Estimates, from a fitted model

# ML-estimated band gap [eV]; ML-estimated formation enthalpy [eV/atom]; ML-estimated bulk modulus [GPa]
TlTe₂Sb₀.₃₈Bi₀.₆₂ 0.10 -0.25 35
Rb₂SiI₆O₁₈ 3.98 -0.84 28
RbSn₃Cl₇ 3.91 -1.34 18
CaTaO₂As₀.₁N₀.₉ 2.17 -2.60 170
K2Li2Gd2Ge2O9 5.23 -2.65 74
KCa₂Nb₂.₅Ta₀.₅O₁₀ 3.58 -3.04 100
Al₀.₁₇Ga₀.₈₃As 1.63 -0.46 75
YZnAsTe 0.90 -1.09 55
ReAsOCl₈ 2.06 -0.83 10
HgS8Sn3Zr2 1.33 -0.99 35
Ca₁₅B₈N₂₅ 3.48 -1.12 90
KSbTe3 0.82 -0.43 19
Ba2InLiS4 3.16 -1.77 44
WOF2 1.52 -2.31 58
KLuS1.5O0.5 4.06 -2.36 58
Hf₀.₉Zr₀.₁O₂ 5.53 -3.89 190
K2Zn(GeSe3)2 2.17 -0.80 20
Mg₂Ge₅N₈ 3.48 -0.51 150
Sr3Bi2TeO9 2.56 -2.12 110
Gd₂Ti₂Se₂O₅ 1.17 -3.07 110
ZnP₃S₆ 2.70 -0.38 17
CuGa0.9Bi0.1Se2 1.52 -0.54 64
Cu₆Ge₆H₁₂S₁₈O₆ 2.46 -0.57 29
SnCuAlO₄ 2.39 -2.14 160
Hg₀.₉₅Cd₀.₀₅I₂ 2.58 -0.36 13
Al₀.₂₈La₀.₀₁₆Tb₀.₀₂₄Ga₀.₆₈N 3.79 -0.98 190
Eu₂NaCu₃Te₅ 0.75 -0.92 36
Cs₃K₂Cd₄Cl₁₃ 4.87 -1.82 24
Bi₀.₇Sb₁.₃Se₂S 0.90 -0.28 37
KCu₂BiO₃ 1.98 -1.12 38
Ca₂Fe₀.₃Sc₀.₇OsO₆ 1.24 -2.65 160
Ba3Ca2Cl10 7.47 -2.89 32